To the reader: each result here is what a machine-learned model estimates the named functional would give, not a calculation or measurement. Some random noise has been added.

ML-estimated DFT-HSE06 predicts the binding energy of the complex for neutral pair from neutral constituents (positive means attraction) for the complex formed by Ti at an interstitial site and Zn at an interstitial site in aluminum nitride to be 0.7 eV.
ML-estimated DFT-HSE06 binding energy (positive if they attract) (between neutral defects) for Al on Zr's site next to interstitial Na in ZrSiO4 (I41/amd): 6.4 eV.
Note on Sb on As's site next to interstitial Co in CuAu-I ordered InGaAs2 (P-4m2, an ordered alloy): association energy (neutral defects, positive = bound) with ML-estimated DFT-HSE06 is 0.1 eV.
Method: ML-estimated DFT-HSE06; property: binding energy (positive if they attract) (between neutral defects); structure: Sc on Ce's site next to interstitial Zr in ceria (CeO2) (Fm-3m); value: 1.6 eV.
For the Nb-Cu pair (Nb_B–Cuᵢ) in cubic BAs, the pairing energy (positive = bound) for neutral pair from neutral constituents at the ML-estimated DFT-HSE06 level of theory is 2.6 eV.
ML-estimated DFT-HSE06 predicts the binding energy E_b for neutral pair from neutral constituents (positive means attraction) for S on O's site next to Te on O's site in anatase TiO2 (I41/amd) to be 1.0 eV.
The ML-estimated DFT-HSE06 number for the binding energy (positive if they attract) (between neutral defects) of an interstitial Mn atom neighboring an interstitial C atom in calcium fluoride (Fm-3m) is about 6.8 eV.
The ML-estimated DFT-HSE06 result for the pair binding energy (neutral pair from neutral constituents, > 0 is attractive) of Sn on Ce's site next to interstitial Na in ceria (CeO2) (Fm-3m) is 1.0 eV.
Method: ML-estimated DFT-HSE06; property: binding energy (positive if they attract) (between neutral defects); structure: P on O's site next to interstitial Zn in MgO (Fm-3m); value: 6.5 eV.
With the ML-estimated DFT-HSE06 functional, the binding energy (positive if they attract) (between neutral defects) for the complex formed by an interstitial Li atom and Se incorporated on the N sublattice in β-silicon nitride (P63/m, hexagonal) works out to 0.16 eV.
For a vacancy–In defect pair (V_{O}–In_{Ge}) in α-quartz GeO2 (P3121), the E_bind (neutral defects, positive = bound) at the ML-estimated DFT-HSE06 level of theory is 3.14 eV.
The ML-estimated DFT-HSE06 number for the pairwise binding energy of an extra F atom on the monolayer as a nearest neighbour of a single B adatom in 1L-MoSe$_{2}$ (remark: all defects neutral) is 3.2 eV.
